Machine-learning estimates (not calculations):

C35H33NO4S [P-3], Nd on S's site, in the growth that favours it most; ML-r2SCAN with HSE06 band edges (remark: further charges may be stable); formation energy with the Fermi level at midgap 4.33 eV
orthorhombic magnesium silicon arsenide [Pna21], silicon on the magnesium site, defect formation energy minimized over growth conditions; ML-r2SCAN with HSE06 band edges (remark: further charges may be stable); formation energy with the Fermi level at midgap 1.74 eV
cubic cesium hexachlorotechnetate [Fm-3m], chlorine vacancy, defect formation energy minimized over growth conditions; ML-r2SCAN+rVV10 with HSE06 band edges (remark: further charges may be stable); formation energy with the Fermi level at midgap 0.89 eV
cubic boron phosphide [F-43m], boron-site silicon, defect formation energy minimized over growth conditions; ML-r2SCAN with HSE06 band edges (remark: further charges may be stable); formation energy with the Fermi level at midgap 1.35 eV
Ag2Ga2TeS3 [C2], Pd on Ag's site, in the growth that favours it most; ML-r2SCAN+rVV10 with HSE06 band edges (remark: further charges may be stable); formation energy with the Fermi level at midgap 1.02 eV
orthorhombic LiMg(CO3)(OH) [Pmn21], lithium interstitial, defect formation energy minimized over growth conditions; ML-r2SCAN with HSE06 band edges (remark: further charges may be stable); formation energy with the Fermi level at midgap 1.66 eV
tetragonal N2Sr6Te3 [I4/mmm], tellurium-site arsenic; an ML model of the study of a defect (r2SCAN, against HSE06's band edges) (remark: further charges may be stable); ΔHf of the defect at EF = E_VBM + Eg/2 in its most favorable growth limit 0.44 eV
orthorhombic thallium indium telluride Tl4In2Te9 [Cmce], indium on the tellurium site, defect formation energy minimized over growth conditions; ML-r2SCAN+rVV10 with HSE06 band edges (remark: further charges may be stable); formation energy with the Fermi level at midgap 1.32 eV
monoclinic Ca3SSe2 [Cc], calcium-site terbium, defect formation energy minimized over growth conditions; ML-r2SCAN+rVV10 with HSE06 band edges (remark: further charges may be stable); formation energy with the Fermi level at midgap -0.43 eV
Hf2(CN2)N2 [P-3m1], Bi on Hf's site; an ML model of the study of a defect (r2SCAN, against HSE06's band edges, with one trapped carrier's self-interaction removed) (remark: further charges may be stable); ΔHf of the defect at EF = E_VBM + Eg/2 in its most favorable growth limit 2.52 eV
KDyF4 [P4/mmm], Tm on K's site, in the growth that favours it most; ML-r2SCAN with HSE06 band edges (remark: further charges may be stable); formation energy with the Fermi level at midgap -2.24 eV
orthorhombic lithium indium bromide LiIn2Br3 [Pnma], fluorine interstitial defect; an ML model of the study of a defect (r2SCAN+rVV10, against HSE06's band edges) (remark: further charges may be stable); ΔHf of the defect at EF = E_VBM + Eg/2 in its most favorable growth limit 0.56 eV
cubic indium gallium oxide In3GaO6 [Ia-3], hydrogen interstitial defect; an ML model of the study of a defect (r2SCAN, against HSE06's band edges) (remark: further charges may be stable); ΔHf of the defect at EF = E_VBM + Eg/2 in its most favorable growth limit -0.36 eV
monoclinic gallium aluminum phosphide GaAl2P3 [Cc], aluminum-site bromine; an ML model of the study of a defect (r2SCAN, against HSE06's band edges) (remark: further charges may be stable); ΔHf of the defect at EF = E_VBM + Eg/2 in its most favorable growth limit 3.30 eV
SnSe2 [P-3m1], Ni on Sn's site, in the growth that favours it most; ML-r2SCAN+rVV10 with HSE06 band edges (remark: further charges may be stable); formation energy with the Fermi level at midgap 0.63 eV
orthorhombic AsGaSi2 [Pmn21], gallium on the silicon site, defect formation energy minimized over growth conditions; ML-r2SCAN+rVV10 with HSE06 band edges (remark: further charges may be stable); formation energy with the Fermi level at midgap -0.09 eV
orthorhombic calcium hydride [Pnma], calcium-site lithium, defect formation energy minimized over growth conditions; ML-r2SCAN with HSE06 band edges (remark: further charges may be stable); formation energy with the Fermi level at midgap 1.78 eV
orthorhombic niobium palladium selenide Nb2Pd3Se8 [Pbam], selenium-site bromine, defect formation energy minimized over growth conditions; ML-r2SCAN with HSE06 band edges (remark: further charges may be stable); formation energy with the Fermi level at midgap 0.43 eV
monoclinic Cu6S8Se4Sn3Zn3 [Cm], lithium interstitial defect; an ML model of the study of a defect (r2SCAN, against HSE06's band edges) (remark: further charges may be stable); ΔHf of the defect at EF = E_VBM + Eg/2 in its most favorable growth limit 0.86 eV
C-type lutetia, lutetium vacancy, defect formation energy minimized over growth conditions; ML-r2SCAN with HSE06 band edges (remark: further charges may be stable); formation energy with the Fermi level at midgap 2.43 eV
In4Sn3O12 [P-1], interstitial Na; an ML model of the study of a defect (r2SCAN, against HSE06's band edges) (remark: further charges may be stable); ΔHf of the defect at EF = E_VBM + Eg/2 in its most favorable growth limit 0.69 eV
LuVO4 [I41/a], Mo on V's site, in the growth that favours it most; ML-r2SCAN with HSE06 band edges (remark: further charges may be stable); formation energy with the Fermi level at midgap -1.31 eV
rhombohedral bismuth chromium oxide Bi3CrO6 [R-3], oxygen interstitial, defect formation energy minimized over growth conditions; ML-r2SCAN with HSE06 band edges (remark: further charges may be stable); formation energy with the Fermi level at midgap 0.42 eV
monoclinic Ag2CdS3SeSn [Cm], tin vacancy, defect formation energy minimized over growth conditions; ML-r2SCAN+rVV10 with HSE06 band edges (remark: further charges may be stable); formation energy with the Fermi level at midgap 2.72 eV
Ba2CaTeO6 [Fm-3m], F on O's site, in the growth that favours it most; ML-r2SCAN with HSE06 band edges (remark: further charges may be stable); formation energy with the Fermi level at midgap 0.98 eV
tetragonal Ag2Fe2In6P4S4Se3 [P-4m2], silver-site lanthanum, defect formation energy minimized over growth conditions; ML-r2SCAN+rVV10 with HSE06 band edges (remark: further charges may be stable); formation energy with the Fermi level at midgap 1.69 eV
orthorhombic Ba4MgN6Si2 [Fddd], barium-site lanthanum, defect formation energy minimized over growth conditions; ML-r2SCAN with HSE06 band edges (remark: further charges may be stable); formation energy with the Fermi level at midgap -0.45 eV
cubic calcium titanium arsenide Ca4TiAs4 [P-43n], titanium interstitial, defect formation energy minimized over growth conditions; ML-r2SCAN with HSE06 band edges (remark: further charges may be stable); formation energy with the Fermi level at midgap 1.75 eV
hexagonal indium antimonide [P63mc], hydrogen interstitial defect, defect formation energy minimized over growth conditions; ML-r2SCAN+rVV10 with HSE06 band edges (remark: further charges may be stable); formation energy with the Fermi level at midgap 1.80 eV
Rb4La3Sb5Se5S9 [P-4m2], Ba on Rb's site; an ML model of the study of a defect (r2SCAN+rVV10, against HSE06's band edges) (remark: further charges may be stable); ΔHf of the defect at EF = E_VBM + Eg/2 in its most favorable growth limit 0.17 eV
monoclinic Cu2In2S3Te [C2], boron interstitial defect; an ML model of the study of a defect (r2SCAN, against HSE06's band edges) (remark: further charges may be stable); ΔHf of the defect at EF = E_VBM + Eg/2 in its most favorable growth limit 3.15 eV
W7MoSe16 [P-6m2], Ni on W's site, in the growth that favours it most; ML-r2SCAN+rVV10 with HSE06 band edges (remark: further charges may be stable); formation energy with the Fermi level at midgap 2.34 eV